Approximate values from a learned model (not calculations):

| Crystal | Method | Remark | Work of adhesion [J m-2] |
|---|---|---|---|
| bilayer CoC2S2O6F6 | ML-r2SCAN+rVV10 | this method failed a lab check | 0.17 |
| bilayer CsHf2H3O3 | ML-r2SCAN+rVV10 | this method failed a lab check | 0.40 |
| bilayer of Ta₃GeTe₆ | ML-r2SCAN+rVV10 | this method failed a lab check | 0.36 |
| bilayer of InSBr | ML-r2SCAN+rVV10 | this method failed a lab check | 0.20 |
| bilayer of MnSe₂ | ML-r2SCAN+rVV10 | this method failed a lab check | 0.32 |
| bilayer AlS | ML-r2SCAN+rVV10 | this method failed a lab check | 0.23 |
| bilayer CrAgY2S6 | ML-r2SCAN+rVV10 | this method failed a lab check | 0.37 |
| bilayer VSe3 | ML-r2SCAN+rVV10 | this method failed a lab check | 0.37 |
| bilayer of ZrTiO₄ | ML-r2SCAN+rVV10 | this method failed a lab check | 0.41 |
| bilayer CdAlCl4 | ML-r2SCAN+rVV10 | this method failed a lab check | 0.17 |
| bilayer of CoS | ML-r2SCAN+rVV10 | this method failed a lab check | 0.41 |
| bilayer of V₂NiSe₄ | ML-r2SCAN+rVV10 | this method failed a lab check | 0.38 |